Estimates for ideal, clean interfaces

| crystal | functional | work of separation (WoS) [J/m2] |
|---|---|---|
| film of tetragonal Fe2B (211) on hexagonal MoC (10-11) | surrogate r2SCAN+rVV10 | 4.03 |